Surrogate-model predictions

Q: What does surrogate HSE06 give for Pd(i)(0) in GaAs (F-43m) (zinc-blende)?
A: The kinetic barrier to long-range diffusion is 0.37 eV.

Task: estimate the ML-r2SCAN result for interstitial rhenium diffusion in Ga2O3 (C2/m) (β-phase, charge +3).
Answer: hopping barrier for long-range diffusion 1.37 eV

Q: What does ML-HSE06 give for mobile interstitial W with charge 0 in ZnTe (zinc-blende)?
A: The energy barrier for diffusion (excluding formation) is 1.22 eV.

Q: What does ML-estimated r2SCAN give for Ar_i(0) in crystalline InGaZnO4, with Ga and Zn ordered in rows?
A: The migration barrier is 0.91 eV.

Q: What does ML-estimated r2SCAN give for interstitial Pd atoms in the +1 charge state in monoclinic ZrO2?
A: The migration barrier is 2.77 eV.

Task: estimate the estimated r2SCAN result for mobile interstitial Lu carrying total charge +3 in wurtzite BeO.
Answer: migration barrier 2.51 eV

Task: estimate the surrogate r2SCAN result for Ge(i) carrying total charge +2 in Y3Al5O12 (garnet).
Answer: migration energy 0.94 eV

Task: estimate the estimated HSE06 result for Zr atom at an interstitial site, q = +1 in C (diamond-cubic).
Answer: migration barrier 2.53 eV